# Approximate values from a learned model for real and hypothetical materials

CsGdSeS (R3m); ML-r2SCAN+rVV10; max. atomic-sphere spin moment ms 7.0 μB